compound & space group & method & result \\
\hline
V3InC & Pm-3m & ML-r2SCAN meta-GGA & direction-averaged coefficient of linear thermal expansion (CLTE) at 300 K 7 ppm/K \\
monoclinic Cr5Si & No. 12 & ML-r2SCAN, quasi-harmonic to first order & direction-averaged linear expansion coefficient αL(300 K) computed with the r2SCAN functional 12 ppm/K \\
In28GaB3As8P24 & Fm-3 & ML-r2SCAN+rVV10 & direction-averaged coefficient of linear thermal expansion (CLTE) at 300 K 5 ppm/K \\
Ni3FeTe4 & P4/mmm & ML-r2SCAN+rVV10, quasi-harmonic to first order & direction-averaged linear expansion coefficient αL(300 K) computed with the r2SCAN functional 15 ppm/K \\
cubic AlBiO4 & No. 217 & ML-r2SCAN, quasi-harmonic to first order & direction-averaged linear expansion coefficient αL(300 K) computed with the r2SCAN functional 2 ppm/K \\
cubic NiSe & No. 221 & ML-r2SCAN, quasi-harmonic to first order & direction-averaged linear expansion coefficient αL(300 K) computed with the r2SCAN functional 13 ppm/K \\
tetragonal Nb7Co4W & No. 127 & ML-r2SCAN meta-GGA & direction-averaged coefficient of linear thermal expansion (CLTE) at 300 K 7 ppm/K \\
monoclinic CaSiP2 & No. 15 & ML-r2SCAN, quasi-harmonic to first order & direction-averaged linear expansion coefficient αL(300 K) computed with the r2SCAN functional 11 ppm/K \\
Cs3SnSbIr2O7 & C2/m & ML-r2SCAN meta-GGA & direction-averaged coefficient of linear thermal expansion (CLTE) at 300 K 13 ppm/K \\
orthorhombic MnSiO4 & No. 65 & ML-r2SCAN, quasi-harmonic to first order & direction-averaged linear expansion coefficient αL(300 K) computed with the r2SCAN functional 5 ppm/K \\
trigonal Er2OS2 & No. 164 & ML-r2SCAN meta-GGA & direction-averaged coefficient of linear thermal expansion (CLTE) at 300 K 9 ppm/K \\
trigonal Li2Ca14Ni7O29 & No. 164 & ML-r2SCAN meta-GGA & direction-averaged coefficient of linear thermal expansion (CLTE) at 300 K 11 ppm/K \\
Mg2Zn3Co25 & Pmn21 & ML-r2SCAN, quasi-harmonic to first order & direction-averaged linear expansion coefficient αL(300 K) computed with the r2SCAN functional 13 ppm/K \\
tetragonal SrCu3SnAu3 & No. 123 & ML-r2SCAN meta-GGA & direction-averaged coefficient of linear thermal expansion (CLTE) at 300 K 19 ppm/K \\
tetragonal CaGa4O9 & No. 85 & ML-r2SCAN+U & direction-averaged coefficient of linear thermal expansion (CLTE) at 300 K 7 ppm/K \\
Tb3Y9S16 & P4/mmm & ML-r2SCAN, quasi-harmonic to first order & direction-averaged linear expansion coefficient αL(300 K) computed with the r2SCAN functional 10 ppm/K \\
cubic Au3In & No. 221 & ML-r2SCAN, quasi-harmonic to first order & direction-averaged linear expansion coefficient αL(300 K) computed with the r2SCAN functional 23 ppm/K \\
tetragonal La5AlSi2 & No. 140 & ML-r2SCAN meta-GGA & direction-averaged coefficient of linear thermal expansion (CLTE) at 300 K 12 ppm/K \\
HfZr5N5 & C2/m & ML-r2SCAN, quasi-harmonic to first order & direction-averaged linear expansion coefficient αL(300 K) computed with the r2SCAN functional 6 ppm/K \\
tetragonal NiC4Zn4 & No. 139 & ML-r2SCAN, quasi-harmonic to first order & direction-averaged linear expansion coefficient αL(300 K) computed with the r2SCAN functional 12 ppm/K \\
cubic BaO & No. 225 & ML-r2SCAN meta-GGA & direction-averaged coefficient of linear thermal expansion (CLTE) at 300 K 16 ppm/K \\
cubic FeNi3 & No. 221 & ML-r2SCAN, quasi-harmonic to first order & direction-averaged linear expansion coefficient αL(300 K) computed with the r2SCAN functional 10 ppm/K \\
tetragonal Hg2GeTe4 & No. 82 & ML-r2SCAN+rVV10, quasi-harmonic to first order & direction-averaged linear expansion coefficient αL(300 K) computed with the r2SCAN functional 10 ppm/K \\
monoclinic Cu6Ta5 & No. 15 & ML-r2SCAN, quasi-harmonic to first order & direction-averaged linear expansion coefficient αL(300 K) computed with the r2SCAN functional 9 ppm/K \\